Estimated by a model fitted to DFT

Calculations on the PrHg (110) [Pm-3m]/MoN (10-10) [P6_3mc] interface with ML-predicted r²SCAN+rVV10 yield a work of separation of 2.85 J/m².
With ML-predicted r²SCAN+rVV10, we obtain for P4mm BaTiO3(110) on Fm-3m K2Te(111) a work of separation of 0.28 J/m².
Calculations on the Au2O3 (110) [Fdd2]/CeO2 (110) [Fm-3m] interface with ML-predicted r²SCAN+rVV10 yield a work of separation of 2.14 J/m².
With ML-predicted r²SCAN+rVV10, we obtain for the Rh (110) [Fm-3m]/SrF2 (110) [Fm-3m] interface (remark: this method failed a lab check: work of separation) a work of separation of 0.72 J/m².
With ML-predicted r²SCAN+rVV10, we obtain for the Sn (110) [I4_1/amd]/MgAu (110) [Pm-3m] interface a work of separation of 1.42 J/m².
Calculations on Fm-3m Tl2PtCl6(100) on P43212 ZnP2(001) with ML-predicted r²SCAN+rVV10 yield a work of separation of 0.42 J/m².
With ML-predicted r²SCAN+rVV10, we obtain for Fm-3m MgO(100) on Pnma PbCl2(100) a work of separation of 0.25 J/m².
With ML-predicted r²SCAN+rVV10, we obtain for Fd-3m LuIr2(111) on Fm-3m Au(100) a work of separation of 3.44 J/m².
With ML-predicted r²SCAN+rVV10, we obtain for the LaRh (010) [Cmcm]/Zr5Si3 (10-10) [P6_3/mcm] interface a work of separation of 2.42 J/m².
Calculations on the MgAg (110) [Pm-3m]/HoMg (110) [Pm-3m] interface with ML-predicted r²SCAN+rVV10 yield a work of separation of 1.93 J/m².
Calculations on the SrTa2O6 (100) [Pnma]/CaZrO3 (001) [Pnma] interface with ML-predicted r²SCAN+rVV10 yield a work of separation of 2.5 J/m².
With ML-predicted r²SCAN+rVV10, we obtain for Cmcm ZrSi2(010) on P4132 Ta3Al2C(100) a work of separation of 4.26 J/m².
With ML-predicted r²SCAN+rVV10, we obtain for the PdF4 (100) [Fdd2]/La4Ti3O12 (0001) [R-3] interface a work of separation of 1.79 J/m².
With ML-predicted r²SCAN+rVV10, we obtain for the Ir3Si (001) [I4/mcm]/NdPt2 (110) [Fd-3m] interface a work of separation of 4.05 J/m².
Calculations on the GaSb (100) [F-43m]/ScNiSb (100) [F-43m] interface with ML-predicted r²SCAN+rVV10 yield a work of separation of 2.29 J/m².
Calculations on the Nb3Sn (110) [Pm-3n]/CsAu (110) [Pm-3m] interface with ML-predicted r²SCAN+rVV10 (remark: this method failed a lab check: work of separation) yield a work of separation of 1.54 J/m².
With ML-predicted r²SCAN+rVV10, we obtain for the Nb2AlC (0001) [P6_3/mmc]/SrSn (111) [Cmcm] interface a work of separation of 2.66 J/m².
With ML-predicted r²SCAN+rVV10, we obtain for the CsPbBr3 (100) [Pm-3m]/Si (100) [Fd-3m] interface a work of separation of 0.9 J/m².
Calculations on Cmcm HfTe5(010) on R-3m Th3N4(0001) with ML-predicted r²SCAN+rVV10 (remark: this method failed a lab check: work of separation) yield a work of separation of 0.47 J/m².
With ML-predicted r²SCAN+rVV10, we obtain for the HfSi (110) [Pnma]/CaF2 (110) [Fm-3m] interface (remark: this method failed a lab check: work of separation) a work of separation of 0.85 J/m².
Calculations on the ScTe (10-10) [P6_3/mmc]/NbP (101) [I4_1md] interface with ML-predicted r²SCAN+rVV10 yield a work of separation of 1.05 J/m².
Calculations on Re (0001) in contact with N-terminated TaN (11−21) (ε-TaN type) with ML-predicted r²SCAN+rVV10 (remark: this method has passed no lab check, and failed one on pairs that react) yield a work of separation of 3.55 J/m².
Calculations on the Pt3Te4 (0001) [R-3m]/GaAs (110) [F-43m] interface with ML-predicted r²SCAN+rVV10 (remark: this method failed a lab check: work of separation) yield a work of separation of 0.31 J/m².
Calculations on the SrO (100) [Fm-3m]/CaO (100) [Fm-3m] interface with ML-predicted r²SCAN+rVV10 yield a work of separation of 0.55 J/m².
Calculations on the CuAl2 (101) [I4/mcm]/InI (010) [Cmcm] interface with ML-predicted r²SCAN+rVV10 (remark: this method failed a lab check: work of separation) yield a work of separation of 0.65 J/m².
With ML-predicted r²SCAN+rVV10, we obtain for the Rh (111) [Fm-3m]/AlP (100) [F-43m] interface (remark: this method failed a lab check: work of separation) a work of separation of 3.42 J/m².
With ML-predicted r²SCAN+rVV10, we obtain for Pm-3m K3AuO(110) on F-43m InP(110) a work of separation of 0.35 J/m².
With ML-predicted r²SCAN+rVV10, we obtain for the Ca (111) [Fm-3m]/CaI2 (0001) [P-3m1] interface (remark: this method failed a lab check: work of separation) a work of separation of 0.19 J/m².
With ML-predicted r²SCAN+rVV10, we obtain for I-4 Ni3P(110) on Fm-3m PbSe(100) (remark: this method failed a lab check: work of separation) a work of separation of 1.23 J/m².
With ML-predicted r²SCAN+rVV10, we obtain for the Pt (111) [Fm-3m]/YRh2 (111) [Fd-3m] interface a work of separation of 4.61 J/m².
With ML-predicted r²SCAN+rVV10, we obtain for Co(0001) on YAlO3(001) (orthorhombic perovskite structure) (remark: this method failed a lab check: a work of adhesion's change between two substrates) a work of separation of 1.56 J/m².
Calculations on the Ca3WO6 (010) [P2_1/c]/GaP (110) [F-43m] interface with ML-predicted r²SCAN+rVV10 yield a work of separation of 1.36 J/m².